Surrogate-model predictions

When P6/mmm HfB2(10-11) on Fm-3m VN(100) is calculated with estimated r2SCAN+rVV10, the work of separation (WoS) is 2.91 J/m^2.